Estimated by a model fitted to DFT

| formula | space group | case | method | remark | result |
|---|---|---|---|---|---|
| m-HfO2 | - | Co-Ag pair (Co_{i}–Ag_{Hf}) | ML-HSE06 | - | association energy (positive means attraction) for Ag_{Hf}′ + Co_{i}^•• ⇌ (Ag_{Hf}-Co_{i})^• 1.95 eV |
| zinc-blende SiGe | F-43m | vanadium (V, which isn't a vacancy) on Si's site next to interstitial O, an ordered alloy | ML-predicted HSE06 | - | association energy (positive means attraction) for vanadium_{Si}^× + O_{i}^× ⇌ (vanadium_{Si}-O_{i})^× 0.45 eV |
| wurtzite zinc oxide | - | potassium at the zinc position next to hafnium at the zinc position | ML-HSE06 | - | association energy (positive means attraction) for neutral pair from neutral constituents 3.52 eV |
| rutile TiO2 | P4_2/mnm | migration of the Be_{Ti}–V_{Ti} pair, 6- charge state | estimated r²SCAN | - | migration barrier 1.5 eV |
| hexagonal La2O3 | P-3m1 | Lu diffusing interstitially, 3+ charge state | surrogate HSE06 | - | migration barrier 1.51 eV |
| α-quartz SiO2 | P3_221 | P-Li pair (P_{Si}–Li_{Si}) | ML-estimated HSE06 | shallow levels aren't counted | E_c − ε(-/2-) 4.27 eV |
| 4H-SiC | - | Cl-Bi pair (Cl_{Si}–Bi_{C}) | ML-estimated HSE06 | shallow levels aren't counted | ε(3+/2+) − E_v 0.42 eV |
| wurtzite BeO | P6_3mc | vanadium diffusing interstitially, 2+ charge state | ML-r²SCAN | - | migration barrier 1.99 eV |
| wurtzite AlN | P6_3mc | Sr diffusing interstitially, 2+ charge state | surrogate r²SCAN | - | migration barrier 1.19 eV |
| diamond cubic Si | Fd-3m | pair made of interstitial vanadium and interstitial Co | estimated HSE06 | shallow levels aren't counted | ε(+/0) − E_v 0.75 eV |
| β-Si3N4 | - | Li-As pair (Li_{Si}–As_{N}) | surrogate HSE06 | - | association energy (positive means attraction) for As_{N}^•• + Li_{Si}^× ⇌ (As_{N}-Li_{Si})^•• 6.18 eV |
| monoclinic ZrO2 | P21/c | Se on O's site next to a vacancy of Zr | ML-predicted HSE06 | - | association energy (positive means attraction) for neutral pair from neutral constituents 4.41 eV |
| rutile GeO2 | P4_2/mnm | Co diffusing interstitially, neutral charge state | estimated r²SCAN | - | migration barrier 0.29 eV |
| 2H-WSe2 | P6_3/mmc | Cl-C pair (Cl_{i}–C_{i}) | surrogate HSE06 | - | association energy (positive means attraction) for C_{i}^• + Cl_{i}^• ⇌ (C_{i}-Cl_{i})^•• 0.38 eV |
| corundum (Al2O3) | - | H-B pair (H_{i}–B_{Al}) | ML-HSE06 | - | association energy (positive means attraction) for neutral pair from neutral constituents 1.06 eV |
| diamond-cubic Ge | - | K-Te pair (K_{i}–Te_{Ge}) | estimated HSE06 | shallow levels aren't counted | E_c − ε(3+/+) 0.28 eV |
| bixbyite In2O3 | - | W-Ti pair (W_{In}–Ti_{In}) | surrogate HSE06 | - | association energy (positive means attraction) for Ti_{In}^• + W_{In}^••• + e⁻ ⇌ (Ti_{In}-W_{In})^••• -0.51 eV |
| hafnon (HfSiO4) | - | Mg-Lu pair (Mg_{Hf}–Lu_{Hf}) | ML-HSE06 | - | association energy (positive means attraction) for Lu_{Hf}′ + Mg_{Hf}′′ ⇌ (Lu_{Hf}-Mg_{Hf})′′′ -0.61 eV |
| C | Fd-3m | Ti on C's site next to interstitial H | surrogate HSE06 | - | association energy (positive means attraction) for E_F = E_v + E_g/2 0.44 eV |
| Nb | Im-3m | Ge migration by the vacancy mechanism, bcc, on Nb's site, paired with a vacancy of Nb | ML-r²SCAN | - | migration barrier 1 eV |
| monoclinic Ga2O3 | - | Ca-As pair (Ca_{Ga}–As_{Ga}) | estimated HSE06 | shallow levels aren't counted | ε(+/-) − E_v 3.32 eV |
| zinc blende ZnTe | F-43m | migration of the S_{Te}–V_{Te} pair, 2+ charge state | ML-predicted HSE06 | - | migration barrier 1.46 eV |
| rhombohedral perovskite LaAlO3 | - | Cl-Si pair (Cl_{i}–Si_{La}) | ML-estimated HSE06 | shallow levels aren't counted | ε(3+/2+) − E_v 0.39 eV |
| zinc blende GaAs | F-43m | P-In pair (P_{Ga}–In_{Ga}) | surrogate HSE06 | - | association energy (positive means attraction) for In_{Ga}^× + P_{Ga}^•• ⇌ (In_{Ga}-P_{Ga})^•• 0.05 eV |
| InGaZnO4 | P2/m | Y-Al pair (Y_{In}–Al_{In}), ordered alloy | estimated HSE06 | - | association energy (positive means attraction) for neutral pair from neutral constituents 0.09 eV |
| rock salt MgO | - | Li-Cd pair (Li_{Mg}–Cd_{Mg}) | ML-estimated HSE06 | shallow levels aren't counted | ε(+/0) − E_v 0.4 eV |
| CdTe | F-43m | N migration by the vacancy mechanism, zinc-blende, on Te's site, paired with a vacancy of Te, charge +1 | estimated r²SCAN | - | migration barrier 1.45 eV |
| orthorhombic Si2N2O | Cmc2_1 | Sn diffusing interstitially, 2+ charge state | estimated HSE06 | - | migration barrier 0.86 eV |
| HfZrO4 | Pc | Si-Ge pair (Si_{Hf}–Ge_{Zr}), ordered alloy | ML-estimated HSE06 | shallow levels aren't counted | ε(2+/+) − E_v 0.54 eV |
| fluorite-type CoSi2 | Fm-3m | migration of the Mg_{Si}–V_{Si} pair | surrogate r²SCAN | - | migration barrier 1.91 eV |
| zinc blende ZnS | F-43m | migration of the Sc_{Zn}–V_{Zn} pair, 1- charge state | estimated r²SCAN | - | migration barrier 1.41 eV |
| zinc blende ZnSe | - | O-Li pair (O_{i}–Li_{i}) | ML-estimated HSE06 | - | association energy (positive means attraction) for E_F = E_v + E_g/2 0.29 eV |